Estimates, from a fitted model

Columns: ML-estimated high-frequency dielectric constant; ML-estimated band gap [eV]; ML-estimated Debye temperature [K]; ML-estimated bulk modulus [GPa]; ML-estimated thermal conductivity λ [W/(m K)]
Ga₂FeTe₄ is 10, 1.0, 200, 34.3, 2.52
Al₀.₇₇In₀.₂₃P is 7.7, 2.4, 440, 83, 17.9
AlS (aluminum monosulfide) [P6₃/mmc] is 5.8, 2.7, 320, 30.6, 12.1
NaGaS₂ is 4.2, 3.6, 270, 36.0, 3.50
LiFeF₃ is 2.1, 4.7, 450, 75, 2.53
TlCr₆SbS₁₂ is 10, 1.0, 310, 60, 1.62
YTiNb₃O₁₁ is 5.4, 3.1, 500, 160, 1.54
NaGa(WO₄)₂ is 3.9, 4.1, 350, 99, 2.42